silver manganese indium sulfide (AgMnInS3) (Cm) / ML-r2SCAN+rVV10 and PBEsol+U / effective d_33 along the optimum direction 8.1 pC/N
B5H6BiCl4P (Cc) / ML-r2SCAN+rVV10 and r2SCAN / average energy of the polar longitudinal-optic modes 23.7 meV
intermetallic ScMg2 (P6_3/mmc) / ML-DFT (r2SCAN) / v_m 4.09 km/s
potassium titanium chloride (KTiCl4) (C2/c) / ML-r2SCAN+U+rVV10 shifted to the HSE06 gap / threshold energy for direct absorption of 10 per micrometer 4.54 eV